Machine-learning estimates, not calculations

estimated r2SCAN+rVV10 predicts that Fm-3m Ni(111) on I4/mcm Nb5Si3(101) has an ideal work of separation of 4.1 J m⁻². estimated r2SCAN+rVV10 gives a film of Ti₃AlC(100) [Pm3̄m] on Ca₂ZnN₂(001) [I4/mmm] (remark: this method failed a lab check: work of separation) an ideal work of separation of 2 J m⁻². estimated r2SCAN+rVV10 gives a film of Ag(110) [Fm3̄m] on Ta₂N(101̄0) [P3̄1m] an ideal work of separation of 2.4 J m⁻². estimated r2SCAN+rVV10 predicts that a film of Pb₂O₃(100) [P2₁/c] on CdTe(110) [F4̄3m] has an ideal work of separation of 0.5 J m⁻². estimated r2SCAN+rVV10 predicts that Pm-3m NiAl(110) on F-43m AlAs(111)A (remark: this method failed a lab check: work of separation) has an ideal work of separation of 1.3 J m⁻². estimated r2SCAN+rVV10 predicts that a film of AlAs(111)B [F4̄3m] on CaMg₂Sb₂(0001) [P3̄m1] has an ideal work of separation of 1.3 J m⁻². estimated r2SCAN+rVV10 gives a film of NbC(100) [Fm3̄m] on NaCl(110) [Fm3̄m] (remark: this method failed a lab check: work of separation) an ideal work of separation of 0.4 J m⁻². estimated r2SCAN+rVV10 gives a film of Gd₂BiO₂(101) [I4/mmm] on Tc(101̄0) [P6₃/mmc] an ideal work of separation of 2.3 J m⁻². estimated r2SCAN+rVV10 predicts that a film of Nb₃B₄(101) [Immm] on YAg(110) [Pm3̄m] has an ideal work of separation of 3.4 J m⁻². estimated r2SCAN+rVV10 predicts that a film of IrO₂(100) [P4₂/mnm] on WTe₂(001) [Pmn2₁] has an ideal work of separation of 0.5 J m⁻². estimated r2SCAN+rVV10 predicts that P63/mmc Hf(10-10) on I4/mmm Mn2Au(001) has an ideal work of separation of 3.7 J m⁻². estimated r2SCAN+rVV10 gives a film of NbPd₃(001) [I4/mmm] on Pd₂₀Te₇(011̄2) [R3̄] an ideal work of separation of 3.8 J m⁻². estimated r2SCAN+rVV10 gives F-43m BP(110) on Pnma BaSi2O5(100) an ideal work of separation of 0.3 J m⁻². estimated r2SCAN+rVV10 gives a film of PbTiO₃(210) [P4mm] on CsGeI₃(112̄0) [R3m] an ideal work of separation of 0.5 J m⁻². estimated r2SCAN+rVV10 gives a film of PdSi(101) [Pnma] on BaCu₂S₂(100) [Pnma] (remark: this method failed a lab check: work of separation) an ideal work of separation of 1.8 J m⁻². estimated r2SCAN+rVV10 gives Im-3m Cr(110) on Pm-3m CoAl(110) an ideal work of separation of 5.3 J m⁻². estimated r2SCAN+rVV10 predicts that a film of ZrTe₃(101̄) [P2₁/m] on ScPd₃(110) [Pm3̄m] has an ideal work of separation of 2.1 J m⁻². estimated r2SCAN+rVV10 predicts that a film of Si(100) [Fd3̄m] on SrCuAs(101̄0) [P6₃/mmc] has an ideal work of separation of 1.5 J m⁻². estimated r2SCAN+rVV10 predicts that Pbcn FeAl3Si2(110) on R-3m KLaTe2(01-12) (remark: this method failed a lab check: work of separation) has an ideal work of separation of 0.7 J m⁻². estimated r2SCAN+rVV10 predicts that a film of BiPO₄(101̄0) [P3₁21] on CdO(100) [Fm3̄m] has an ideal work of separation of 0.9 J m⁻². estimated r2SCAN+rVV10 gives a film of NbRu(110) [P4/mmm] on Co₂B(110) [I4/mcm] an ideal work of separation of 5.5 J m⁻². estimated r2SCAN+rVV10 predicts that La(111) on AlF3(01−12) (rhombohedral trifluoride structure) (remark: this method failed a lab check: a work of adhesion's change between two substrates) has an ideal work of separation of 1.1 J m⁻². estimated r2SCAN+rVV10 gives Pm-3m ScPt3(100) on P6/mmm HfB2(0001) an ideal work of separation of 6.4 J m⁻². estimated r2SCAN+rVV10 predicts that a film of PdCoO₂(0001) [R3̄m] on NdPdBi(110) [F4̄3m] (remark: this method failed a lab check: work of separation) has an ideal work of separation of 3.4 J m⁻².